Sc3GaC in R-3c by ML-r2SCAN → plasma frequency 0.62 eV